ML-HSE06 on a learned potential's paths predicts that Cd_i migration in triclinic Cd8Ga11O7S7Sb7 [No. 2] (ion charge: 2, path: the easiest) has a migration energy ΔEm of 0.46 eV.
ML-HSE06 on a learned potential's paths gives Ca_i migration in cubic AsCa3Sb [No. 221] (ion charge: 2, path: the easiest) a migration energy ΔEm of 0.35 eV.
ML-r2SCAN on a learned potential's paths gives Na migration by the interstitial mechanism in NaNbO3 [R3c] (charge: 1, path: the easiest) a migration energy ΔEm of 0.52 eV.
ML-r2SCAN on a learned potential's paths predicts that V migration by the vacancy mechanism in Ba2V4Te3O18 [C2/c] (charge: 2, path: the easiest) has a migration energy ΔEm of 1.94 eV.
ML-r2SCAN on a learned potential's paths predicts that Si migration by the vacancy mechanism in Y3Si2As2 [P2] (path: the easiest) has a migration energy ΔEm of 0.93 eV.
ML-r2SCAN on a learned potential's paths gives oxygen vacancy migration in orthorhombic O16Ru7Zr [No. 71] (path: the easiest) a migration energy ΔEm of 1.39 eV.
ML-HSE06 on a learned potential's paths predicts that Rb migration by the interstitial mechanism in RbSrSI [Pmma] (charge: 1, path: the easiest) has a migration energy ΔEm of 0.15 eV.
ML-r2SCAN on a learned potential's paths predicts that barium vacancy migration in monoclinic As2BaO8Ta [No. 12] (ion charge: 2, path: the easiest) has a migration energy ΔEm of 1.66 eV.
ML-HSE06 on a learned potential's paths predicts that europium vacancy migration in hexagonal Eu4F6O [No. 186] (ion charge: 2, path: the easiest) has a migration energy ΔEm of 1.72 eV.
ML-r2SCAN on a learned potential's paths predicts that calcium vacancy migration in trigonal CaO6Ru2 [No. 162] (ion charge: 2, path: the easiest) has a migration energy ΔEm of 2.15 eV.
ML-r2SCAN on a learned potential's paths gives carbon vacancy migration in cubic CEuRh3 [No. 221] (path: the easiest) a migration energy ΔEm of 2.47 eV.
ML-r2SCAN on a learned potential's paths gives Cr migration by the vacancy mechanism in V4Cr3 [R-3m] (path: the easiest) a migration energy ΔEm of 1.37 eV.
ML-r2SCAN on a learned potential's paths predicts that ruthenium vacancy migration in tetragonal Ru3Sc2Zr [No. 123] (path: the easiest) has a migration energy ΔEm of 2.42 eV.
ML-r2SCAN+rVV10 on a learned potential's paths predicts that sulfur vacancy migration in triclinic BaS16V10 [No. 2] (ion charge: -2, path: the easiest) has a migration energy ΔEm of 1.30 eV.
ML-r2SCAN on a learned potential's paths gives hydrogen vacancy migration in orthorhombic H5Ni4 [No. 64] (path: the easiest) a migration energy ΔEm of 0.63 eV.
ML-HSE06 on a learned potential's paths gives Mg migration by the interstitial mechanism in MgSnN2 [I-42d] (charge: 2, path: the easiest) a migration energy ΔEm of 1.82 eV.
ML-HSE06 on a learned potential's paths predicts that zinc vacancy migration in tetragonal zinc germanium dinitride [No. 122] (ion charge: 2, path: the easiest) has a migration energy ΔEm of 1.53 eV.
ML-HSE06 on a learned potential's paths gives nitrogen vacancy migration in triclinic Be16Mg7N15 [No. 2] (ion charge: 2, path: the easiest) a migration energy ΔEm of 2.46 eV.
ML-r2SCAN on a learned potential's paths gives Cr_i migration in orthorhombic CrVZr [No. 74] (path: the easiest) a migration energy ΔEm of 0.30 eV.
ML-r2SCAN on a learned potential's paths predicts that P migration by the interstitial mechanism in Ca2Fe4AsP3 [P2/c] (path: the easiest) has a migration energy ΔEm of 0.86 eV.
ML-HSE06 on a learned potential's paths predicts that strontium vacancy migration in hexagonal AlO6Sr2V [No. 174] (ion charge: 2, path: the easiest) has a migration energy ΔEm of 2.58 eV.
ML-r2SCAN on a learned potential's paths predicts that nitrogen vacancy migration in hexagonal neodymium(III) nitride [No. 187] (path: the easiest) has a migration energy ΔEm of 1.62 eV.
ML-HSE06 on a learned potential's paths gives radium vacancy migration in hexagonal As2Mo3P4Ra3 [No. 189] (ion charge: 2, path: the easiest) a migration energy ΔEm of 0.94 eV.
ML-r2SCAN on a learned potential's paths predicts that Ag migration by the vacancy mechanism in AgH3C5O3Cr [P-1] (charge: 1, path: the easiest) has a migration energy ΔEm of 0.79 eV.
ML-r2SCAN on a learned potential's paths gives strontium vacancy migration in rhombohedral O6PtSr4 [No. 167] (ion charge: 2, path: the easiest) a migration energy ΔEm of 1.43 eV.
ML-HSE06 on a learned potential's paths predicts that silver vacancy migration in tetragonal AgCr2GaO8 [No. 119] (ion charge: 1, path: the easiest) has a migration energy ΔEm of 1.50 eV.
ML-HSE06 on a learned potential's paths predicts that sulfur vacancy migration in orthorhombic KO6SV [No. 19] (ion charge: 2, path: the easiest) has a migration energy ΔEm of 1.62 eV.
ML-HSE06 on a learned potential's paths predicts that Fe migration by the vacancy mechanism in CoFe2S3 [Imm2] (charge: 2, path: the easiest) has a migration energy ΔEm of 1.02 eV.
ML-HSE06 on a learned potential's paths gives O_i migration in cubic thulium sesquioxide [No. 206] (ion charge: 2, path: the easiest) a migration energy ΔEm of 1.10 eV.
ML-r2SCAN on a learned potential's paths gives oxygen vacancy migration in orthorhombic Ag3O4Sb [No. 20] (ion charge: 1, path: the easiest) a migration energy ΔEm of 0.61 eV.
ML-r2SCAN on a learned potential's paths predicts that P migration by the interstitial mechanism in Si16P16Ir3Pt [P1] (path: the easiest) has a migration energy ΔEm of 0.98 eV.
ML-HSE06 on a learned potential's paths predicts that thorium vacancy migration in orthorhombic Li2Te3Th [No. 70] (ion charge: 2, path: the easiest) has a migration energy ΔEm of 1.32 eV.